# Learned estimates of DFT results for real and hypothetical materials

With ML-HSE06 hybrid DFT, we obtain for ScNbO4 [P2/c, No. 13] a low-frequency dielectric constant of 24.3.
Calculations on Pu(SeO3)2 [P2_1/c, No. 14] with ML-r2SCAN+U and HSE06 yield a low-frequency dielectric constant of 11.2.